Machine-learning estimates, not calculations

The In_Zr-Cr_i complex in monoclinic ZrO2 was studied in surrogate HSE06 (remark: shallow levels aren't counted), where its +3/+2 level, VBM-referenced equals 0.2 eV.
Within ML-estimated HSE06, the Hf_Cu-N_O pair in cuprite (Cu2O) (remark: shallow levels aren't counted) is found to have a ε(+1/0) referenced to the valence band edge of 0.12 eV.
Within ML-estimated HSE06, Sb on C's site next to interstitial C in diamond (remark: shallow levels aren't counted) is found to have a E_C − ε(0/-1) of 1.24 eV.
Diffusing Hf interstitials carrying total charge +2 in Si (diamond-cubic) was studied in surrogate r2SCAN, where its diffusion barrier equals 1.98 eV.
The As_Si-Ba_C complex in 4H-SiC was studied in ML-estimated HSE06, where its binding energy (positive if they attract) (between neutral defects) equals 2.62 eV.
Nb atom at an interstitial site carrying total charge +1 in Al2O3 (corundum) was studied in ML-predicted r2SCAN, where its migration barrier equals 3.03 eV.
The Zn_Ga substitutional defect paired with a single Zn vacancy at nearest-neighbour distance in crystalline InGaZnO4, with Ga and Zn ordered in rows was studied in estimated HSE06, where its energy released by the reaction Zn_Ga(0) + v_Zn(+1) → Zn_Ga–v_Zn(+1) equals 0.76 eV.
C occupying one Zr site as a nearest neighbour of Lu on the Si sublattice in zircon, ZrSiO4 was studied in estimated HSE06, where its binding energy (positive if they attract) (C_Zr(+1) + Lu_Si(+1) → C_Zr–Lu_Si(+2)) equals 1.81 eV.
Within ML-HSE06, a nearest-neighbor pair of an extra, interstitial nickel atom and substitutional magnesium on the gallium sublattice in zinc-blende GaAs (remark: shallow levels aren't counted) is found to have a ε(+1/0) above the valence band maximum of 0.37 eV.
Within ML-estimated HSE06, Sc on Sn's site next to a vacancy of O in rutile SnO2 (P42/mnm) is found to have a binding energy of the neutral pair of 2.49 eV.
Within estimated HSE06, one Co atom in an interstitial position adjacent to one Ga atom in an interstitial position in wurtzite GaN (P63mc) (remark: shallow levels aren't counted) is found to have a thermodynamic +2/+1 level above the valence band of 2.85 eV.
A nearest-neighbor pair of a Cl interstitial and a Sc_Ga substitution in zinc-blende GaSb was studied in ML-estimated HSE06, where its energy lowering upon pairing, Sc_Ga(0) + Cl_i(+1) → Sc_Ga–Cl_i(+1) equals 0.3 eV.